Machine-learning estimates for materials that may not exist.

When cubic Pd<sub>16</sub>S<sub>7</sub>(110) deposited on orthorhombic dicalcium stannide (001) is calculated with ML-r2SCAN+rVV10 (remark: this method failed a lab check), the work per unit area to separate the interface into two free surfaces is 2.61 J m-2.
When a LaPt<sub>2</sub> contact to zinc telluride (110) is calculated with ML-r2SCAN, the interfacial energy is 0.02 J m-2.